ML estimates for materials that may not exist (not calculations):

| Crystal | Method | Interface energy [J/m²] |
|---|---|---|
| PdCu3 on c-BN(001) | ML-DFT (r2SCAN) | 4.68 |
| V2B3 deposited on c-BN(110) | ML-DFT (r2SCAN) | 4.36 |
| ZrZn deposited on O-terminated diamond(110) | ML-DFT (r2SCAN) | -3.89 |
| Pd2B on Ge(110) | ML-DFT (r2SCAN) | 0.29 |
| AuIn2 deposited on Ga2AsP(001) | ML-DFT (r2SCAN) | 0.83 |
| PtSn4 on CdS(000-1) | ML-DFT (r2SCAN) | 0.53 |
| Be2Fe deposited on diamond(111) | ML-DFT (r2SCAN) | 3.45 |
| MoPt2Si3 deposited on InP(110) | ML-DFT (r2SCAN) | 0.84 |
| ErSi on GaN(0001) | ML-DFT (r2SCAN) | 0.48 |
| CrP2 deposited on Ge(110) | ML-DFT (r2SCAN) | 1.25 |
| Mg2Er on ZnO(000-1) | ML-DFT (r2SCAN) | -7.06 |
| Mo8P5 deposited on diamond(111) | ML-DFT (r2SCAN) | 3.53 |
| LaZn4 deposited on AlGaN2(10-10) | ML-DFT (r2SCAN) | 0.82 |
| Mg5Ga2 deposited on AlN(0001) | ML-DFT (r2SCAN) | 1.51 |
| YAg on Si(001) | ML-DFT (r2SCAN) | -0.45 |
| ReO3 deposited on ZnS(110) | ML-DFT (r2SCAN) | -0.05 |